Ta5N3 in Cmcm, no. 63 was studied in ML-r2SCAN, where its predicted VBM–CBM gap equals 0.0 eV.
NbFr10SbS8Cl4 in Imm2, no. 44 was studied in ML-HSEsol, where its predicted VBM–CBM gap equals 3.1 eV.
Si (110) with a NbS overlayer, with B segregated at the interface was studied in ML-r2SCAN with HSE06 band edges (remark: this method failed a lab check), where its electron Schottky barrier equals 0.4 eV.
A (001) slab of Zn14CuTlS16 in Cm, no. 8 (from the bulk band edges) was studied in ML-HSE06, where its E_vac − E_VBM equals 5.7 eV.
Within an ML model of a dielectric-dependent hybrid with spin–orbit coupling, KTaO3/LaScO3 on PrScO3(001) (remark: this method failed a lab check) is found to have a valence band step from the second layer to the first layer of 0.0 eV.
Se vacancy in Rb2GeSe3 in P-1 was studied in ML-HSE06 (remark: further charges may be stable), where its ε(+1/0) − E_v equals 0.7 eV.
R-3m CuGaO2(01-12) on Fm-3m MgSe(100) was studied in ML-r2SCAN+rVV10 with HSE06 band edges, where its valence band step from the substrate to the film equals -0.3 eV.
Ni3Co3Cr2Na5O19 in C2, no. 5 was studied in ML-HSEsol, where its predicted VBM–CBM gap equals 2.5 eV.
A neutral Al vacancy in Y2Pd2Al3 in C2/m (Al-rich) was studied in ML-r2SCAN, where its formation energy equals 2.1 eV.
Within ML-r2SCAN with HSE06 band edges, a Ti substitutional on Nb (TiNb) in Nb3KO8 in Cmcm, no. 63 (remark: further charges may be stable) is found to have an acceptor ionization energy (0/−1) of 1.3 eV.
Hf10Fe5Sn6Pt6Rh20 in R3m was studied in ML-r2SCAN, where its predicted VBM–CBM gap equals 0.0 eV.
Within ML-r2SCAN, Pu3NaK4O12 in Im-3m, no. 229 is found to have an ε_inf of 5.0.